Estimates for ideal, clean interfaces

estimated r2SCAN+rVV10 predicts that ZrAl3(001) on top of RuAl(100) has a work of separation of 6 J m⁻².
estimated r2SCAN+rVV10 gives NbIr3(111) on top of SnWO4(010) (remark: this method failed a lab check: work of separation) a work of separation of 1.5 J m⁻².
estimated r2SCAN+rVV10 gives NbRh3(110) on top of Hf(10-11) a work of separation of 5.4 J m⁻².
estimated r2SCAN+rVV10 predicts that Ga4GeO8(201) on top of Ge(100) has a work of separation of 1.2 J m⁻².
estimated r2SCAN+rVV10 predicts that P6/mmm LaGa2(0001) on P21/c MoO2(100) has a work of separation of 2.6 J m⁻².
estimated r2SCAN+rVV10 gives HfIr3(100) on top of RuAl2(001) (remark: this method failed a lab check: work of separation) a work of separation of 4.8 J m⁻².
estimated r2SCAN+rVV10 gives InP(100) on top of GaAs(100) a work of separation of 2.4 J m⁻².
estimated r2SCAN+rVV10 predicts that Co2FeAl(110) on top of MnPt(110) has a work of separation of 4 J m⁻².
estimated r2SCAN+rVV10 gives Nb21S8(100) on top of NiS(11-20) a work of separation of 2.6 J m⁻².
estimated r2SCAN+rVV10 predicts that La(001)/Ti-ended Ti2AlN(0001) (remark: this method has passed no lab check, and failed one on pairs that react) has a work of separation of 2.7 J m⁻².
estimated r2SCAN+rVV10 predicts that Ni3S2(10-11) on top of hexagonal CuAlO2(10-10) (remark: this method failed a lab check: work of separation) has a work of separation of 0.6 J m⁻².
estimated r2SCAN+rVV10 predicts that LaGa2(0001) on top of Ni3P(101) has a work of separation of 2.7 J m⁻².
estimated r2SCAN+rVV10 predicts that Al(100) on top of LaOF(101) (remark: this method failed a lab check: work of separation) has a work of separation of 0.8 J m⁻².
estimated r2SCAN+rVV10 predicts that Ga(010)/Si-ended V3Si(111) (remark: this method has passed no lab check, and failed one on pairs that react) has a work of separation of 2.8 J m⁻².
estimated r2SCAN+rVV10 predicts that TiSe(10-10) on top of CrO2(101) has a work of separation of 1.4 J m⁻².
estimated r2SCAN+rVV10 gives bcc W(111) on top of Zr5Te4(100) a work of separation of 2.6 J m⁻².
estimated r2SCAN+rVV10 predicts that Bi2Se3(0001) on top of RbHoO2(0001) has a work of separation of 0.3 J m⁻².
estimated r2SCAN+rVV10 predicts that Zr2Si(101) on top of AlTi4N3(0001) has a work of separation of 3.7 J m⁻².
estimated r2SCAN+rVV10 gives Ti(0001) on top of Pr(0001) a work of separation of 2.8 J m⁻².
estimated r2SCAN+rVV10 predicts that InF3(0001) on top of CaSb2O6(11-20) has a work of separation of 1.2 J m⁻².
estimated r2SCAN+rVV10 gives Ni3P(110) on top of AgInTe2(001) (remark: this method failed a lab check: work of separation) a work of separation of 1.4 J m⁻².
estimated r2SCAN+rVV10 gives V6Si5(010) on top of BaAg5(11-21) a work of separation of 2 J m⁻².
estimated r2SCAN+rVV10 predicts that Ti3Se4(10-10) on top of Ti4O5(101) has a work of separation of 2.2 J m⁻².
estimated r2SCAN+rVV10 gives ThSe2(101) on top of InGaZnO4(11-20) a work of separation of 1 J m⁻².
estimated r2SCAN+rVV10 gives TlErS2(0001) on top of AlAs(111)A a work of separation of 0.4 J m⁻².
estimated r2SCAN+rVV10 gives Fd-3m LaPt2(110) on Pnma GdScO3(001) (remark: this method failed a lab check: work of separation) a work of separation of 1.9 J m⁻².
estimated r2SCAN+rVV10 gives Na(110)/Na2O(111) (remark: this method failed a lab check: a work of adhesion's change between two substrates) a work of separation of 0.3 J m⁻².
estimated r2SCAN+rVV10 gives HfB12(100) on top of Ba3GeO(010) (remark: this method failed a lab check: work of separation) a work of separation of 1.7 J m⁻².
estimated r2SCAN+rVV10 predicts that Fd-3m MgAl2O4(100) on P-4m2 Ga2AsP(001) [zincblende (100)] has a work of separation of 2 J m⁻².
estimated r2SCAN+rVV10 gives Fm-3m LaBi(100) on P2/c MgWO4(010) (remark: this method failed a lab check: work of separation) a work of separation of 1 J m⁻².
estimated r2SCAN+rVV10 gives Ni3C(01-12) on top of NdB6(111) a work of separation of 3.2 J m⁻².
estimated r2SCAN+rVV10 gives ScPdSb(100) on top of NbRuSb(110) a work of separation of 2.1 J m⁻².